InP in F$\bar{4}$3m, no. 216, $\mathrm{S_{P}}$ by ML-HSE (remark: further charges may be stable) => trap depth E$_{c}$ − E$_{t}$ (+1/0) 0.00 eV
F$_{4}$HgLiRb in P2$_{1}$/m, no. 11, $\mathrm{V_{F}}$ by ML-HSE (remark: further charges may be stable) => trap depth E$_{c}$ − E$_{t}$ (+1/0) 1.02 eV
CuIn3P2Te2 in P1, Mg on Cu's site by ML-DD-RSH-CAM (remark: further charges may be stable) => trap depth E$_{c}$ − E$_{t}$ (+1/0) 0.00 eV
BiRhSe in P2$_{1}$3, no. 198, $\mathrm{I_{Se}}$ by ML-HSE (remark: further charges may be stable) => trap depth E$_{c}$ − E$_{t}$ (+1/0) 0.02 eV
Al$_{3}$CdMgPt$_{3}$Sb$_{10}$ in Cm, no. 8, $\mathrm{Sb_{Al}}$ by ML-DD-RSH-CAM (remark: further charges may be stable) => trap depth E$_{c}$ − E$_{t}$ (+1/0) 0.25 eV
Ga$_{4}$O$_{8}$Si in C2/m, no. 12, $\mathrm{F_{O}}$ by ML-HSE (remark: further charges may be stable) => trap depth E$_{c}$ − E$_{t}$ (+1/0) 0.22 eV
N$_{2}$SnSr in I$\bar{4}$2d, no. 122, $\mathrm{C_{N}}$ by ML-HSE (remark: further charges may be stable) => trap depth E$_{c}$ − E$_{t}$ (+1/0) 1.53 eV
K$_{4}$S$_{4}$Sn in P$\bar{1}$, no. 2, $\mathrm{K_{i}}$ by ML-HSE (remark: further charges may be stable) => trap depth E$_{c}$ − E$_{t}$ (+1/0) 0.27 eV
CaO in Fm$\bar{3}$m, no. 225, $\mathrm{Cl_{O}}$ by ML-DD-RSH-CAM (remark: further charges may be stable) => trap depth E$_{c}$ − E$_{t}$ (+1/0) 0.29 eV
GeP$_{4}$SiZn$_{2}$ in Cmc2$_{1}$, no. 36, $\mathrm{V_{P}}$ by ML-r2SCAN with HSE06 band edges (remark: further charges may be stable) => trap depth E$_{c}$ − E$_{t}$ (+1/0) 1.01 eV
SrZnF4 in I41/a, S on F's site by ML-HSE (remark: further charges may be stable) => trap depth E$_{c}$ − E$_{t}$ (+1/0) 4.34 eV
Ba3Zr2O7 in I4/mmm, F on O's site by ML-r2SCAN with HSE06 band edges (remark: further charges may be stable) => trap depth E$_{c}$ − E$_{t}$ (+1/0) 0.00 eV